a-Ga–Te–Se–S (13 at.% Ga, 20 at.% Te, 55 at.% Se and 12 at.% S) by ML-HSE (remark: a learned potential made the glass) → predicted energy gap excluding band tails 1.56 eV
ScZn12CoIr2 in Pmm2, #25 by ML-r²SCAN → predicted bandgap energy 0.00 eV
Ta2Se–single-layer BiOBr interface by ML-r²SCAN+rVV10 → Wad (unrelaxed) 0.27 J m-2
Ac3Hf3Cu3Bi7 in P-43m, #215 by ML-HSE → predicted bandgap energy 0.00 eV
a-Ca-Y-O-N (cation ratio Ca:Y = 61:39, N/(N+O) = 0.46) by ML-r²SCAN (remark: a learned potential made the glass) → low-frequency dielectric constant 18.2
Zn4Sn3Ge3O16 in R32, #155 by ML-r²SCAN → high-frequency dielectric constant ε∞ (r2SCAN) 3.68
Ca2Co6Cu3NiF24 in I4_1md, #109 by ML-r²SCAN+U → effective hole mass 14.7 m₀
Sr2InSbO6 in Fm-3m, K on Sr's site by ML-DD-RSH-CAM (remark: further charges may be stable) → acceptor ionization energy (0/-1) 1.54 eV
SmAl4SiGe2N in C2/m, #12 by ML-r²SCAN (remark: 4f levels left out) → predicted bandgap energy 0.00 eV
TaNb2Sn in P4_2/mmc, #131, Nb/Sn site exchange, charge: 0 by ML-r²SCAN → swap energy ΔE_swap for two nearby atoms 0.52 eV
interface of β-Ga0.75Al1.25O3 with β-In0.5Al1.5O3, pseudomorphic on β-Ga2O3(−201) by an ML model of a dielectric-dependent hybrid + SOC (remark: this method failed a lab check) → ΔEv (β-Al1.25Ga0.75O3 relative to β-Al1.5In0.5O3) -0.23 eV
ScTaN2 in P4/mmm by ML-r²SCAN → modulus of rigidity (G) 179 GPa